{"formula": "Hg2GeBi4", "sg": "R-3m", "xc": "ML-r2SCAN+rVV10", "predicted band gap [eV]": 0.00}
{"formula": "Sr3Al2O6", "sg": "Pa-3", "xc": "ML-r2SCAN+rVV10", "predicted band gap [eV]": 4.06}
{"formula": "Ca3(PO4)2", "sg": "P-1", "xc": "ML-r2SCAN meta-GGA", "predicted band gap [eV]": 6.08}
{"formula": "MgCu2Sb", "sg": "Cmcm", "xc": "ML-r2SCAN meta-GGA", "predicted band gap [eV]": 0.00}
{"formula": "SrAlFeSi2O8", "sg": "P2/c", "xc": "ML-r2SCAN meta-GGA", "predicted band gap [eV]": 2.11}
{"formula": "TiMnIrRhS8", "sg": "I-42m", "xc": "ML-r2SCAN+rVV10", "predicted band gap [eV]": 0.00}
{"formula": "MgZnSi", "sg": "Pnma", "xc": "ML-r2SCAN meta-GGA", "predicted band gap [eV]": 0.00}
{"formula": "Ba3SrFe12O16", "sg": "P-1", "xc": "ML-r2SCAN+rVV10", "predicted band gap [eV]": 0.60}
{"formula": "Ag6Ga", "sg": "R-3", "xc": "ML-DFT (PBEsol)", "predicted band gap [eV]": 0.00}
{"formula": "Sr6Zr3O10S2", "sg": "P2_1/c", "xc": "ML-r2SCAN meta-GGA", "predicted band gap [eV]": 3.21}
{"formula": "Cu2Ga2O5", "sg": "Pna2_1", "xc": "ML-r2SCAN meta-GGA", "predicted band gap [eV]": 1.25}
{"formula": "MoPt5Pd4", "sg": "P4/mmm", "xc": "ML-r2SCAN meta-GGA", "predicted band gap [eV]": 0.00}
{"formula": "C8H6F3N5O2", "sg": "Cc", "xc": "ML-r2SCAN+rVV10", "predicted band gap [eV]": 3.40}
{"formula": "LiHg2CSe4", "sg": "Pmn2_1", "xc": "ML-r2SCANh", "predicted band gap [eV]": 0.78}
{"formula": "TlCuIF6", "sg": "P1", "xc": "ML-r2SCAN+rVV10", "predicted band gap [eV]": 1.22}
{"formula": "LaSCl", "sg": "F-43m", "xc": "ML-r2SCAN+rVV10", "predicted band gap [eV]": 3.43}